Values estimated by a neural network for real and hypothetical materials (not first-principles results):

[ML-r²SCAN+U shifted to the HSE06 gap] Ba3ScCe2O9 (space group Cm): direct optical absorption coefficient α at λ = 589 nm = 0.0 per μm
[ML-r²SCAN shifted to the HSE06 gap] Cu16GaB15Se32 (space group I-4, #82): direct optical absorption coefficient α at λ = 589 nm = 0.0 per μm
[ML-r²SCAN shifted to the HSE06 gap] Lu3ScO6 (space group Cmcm): direct optical absorption coefficient α at λ = 589 nm = 0.0 per μm
[ML-r²SCAN+U shifted to the HSE06 gap] FrFeF4 (space group P4/mmm, #123): direct optical absorption coefficient α at λ = 589 nm = 0.0 per μm
[ML-r²SCAN shifted to the HSE06 gap] Bi2S2(CS3) (space group Cmcm, #63): direct optical absorption coefficient α at λ = 589 nm = 1.3 per μm
[ML-r²SCAN shifted to the HSE06 gap] Rb3Cd2SnF9 (space group P-3m1, #164): direct optical absorption coefficient α at λ = 589 nm = 0.0 per μm
[ML-r²SCAN shifted to the HSE06 gap] SrZnF4 (space group P21/c, #14): direct optical absorption coefficient α at λ = 589 nm = 0.0 per μm
[ML-r²SCAN shifted to the HSE06 gap] Rb2KHfOF5 (space group I4mm, #107): direct optical absorption coefficient α at λ = 589 nm = 0.0 per μm